Estimates, from a fitted model

Columns: ML-estimated coefficient of linear thermal expansion [10⁻⁶ K⁻¹]; ML-estimated Debye temperature [K]; ML-estimated coefficient of thermal conductivity [W/(m K)]; ML-estimated formation enthalpy [eV/atom]; ML-estimated melting point [K]
O21 P2 S6 Si5 Y8 = 7.5, 471, 2.7, -3.11, 1700
B4 Cd4 O18 Te2 Ti1 = 7.7, 425, 2.0, -1.99, 1400
MgCs₀.₂Rb₀.₈F₂.₈O₀.₁ (Pm3̄m, no. 221) = 22, 411, 2.4, -3.53, 1200
Bi2 F5 O3 Rb1 S1 (P1̄, no. 2) = 22, 198, 0.67, -2.04, 750
Bi6 Ir1 O12 = 13, 221, 1.5, -1.14, 1100
S6 Ti2 Zr1 = 15, 306, 4.3, -1.53, 1400
K₀.₉₆Rb₀.₀₄MgF₃ (Pm3̄m, no. 221) = 19, 553, 7.2, -3.61, 1400
Cl3 Cs1 H2 O9 = 49, 206, 1.1, -0.51, 370
Br16 Hg1 P3 = 33, 117, 0.59, -0.44, 360
Ba4 Cu3 Sn20 = 17, 200, 11, -0.36, 820
O8 Ti1 W2 = -8, 336, 3.7, -2.46, 1600
CoBO3 = 6.5, 741, 23, -1.95, 1600
Li3CdGa3S7 = 9, 323, 3.4, -1.14, 1300
Cd₂Sb₀.₉As₀.₁ = 21, 147, 3.9, -0.05, 670
KPrW3O11 = 10, 326, 1.8, -2.57, 1500
Eu₀.₉Tm₀.₁AgGe₃ = 15, 241, 11, -0.42, 1000
BaGa₁.₇₅Al₀.₂₅GeSe₆ = 11, 214, 0.63, -1.03, 1100
La₀.₉₂Tb₀.₀₈Be₁₃ = 8, 889, 40, -0.13, 2000
Na3TaS4 = 32, 215, 1.1, -1.32, 1100
As1 Er1 O4 = 5.4, 440, 9, -2.72, 1900
B2 Fe2 Pt1 = 10, 409, 13, -0.25, 1600
tricalcium diphosphide = 15, 364, 3.9, -1.28, 1800
Cd2 Os2 Te7 = 10, 185, 1.4, -0.21, 1200
Ho2 O11 W4 = 7.2, 398, 3.9, -2.65, 2000